According to ML-r2SCAN+rVV10 and r2SCAN, Zn2Sn2SbP3 [C2] has a (e$_{31}$,f²/ε)_max of 0.05 GPa.
According to ML-r2SCAN+rVV10, SiC(110) [F$\bar{4}$3m] covered by Rh(100) has a dipole-induced potential shift at the interface of -0.17 eV.
According to ML-r2SCAN shifted to the HSE06 gap, Ag$_{2}$Bi$_{2}$Cs$_{3}$Li [C2/m] has an ideal PCE at 0.5 μm absorber thickness (direct transitions only) of 24.3 %.
At the ML-r2SCAN+U shifted to the HSE06 gap level, F$_{8}$GeMn$_{2}$ [C2/m] shows a photon energy hν at the 1 per micron onset of direct absorption of 5.64 eV.